CaAg2Zn10 (Fmmm) was studied in ML-r²SCAN, where its imaginary part of the dielectric constant due to interband transitions at 5 eV equals 3.5. Within ML-r²SCAN, La6YAl18Pt9 (Cmcm) is found to have an imaginary part of the dielectric constant due to interband transitions at 5 eV of 8.5. Within ML-r²SCAN, Sc2AlSn (Amm2) is found to have an imaginary part of the dielectric constant due to interband transitions at 5 eV of 11. Sc2CrIr3 (P63/mmc) was studied in ML-r²SCAN, where its imaginary part of the dielectric constant due to interband transitions at 5 eV equals 9.